formula; functional; remark; elastic modulus [GPa]
amorphous Sb30Ag11Si8Se51; ML-r2SCAN+rVV10; a learned potential made the glass; 23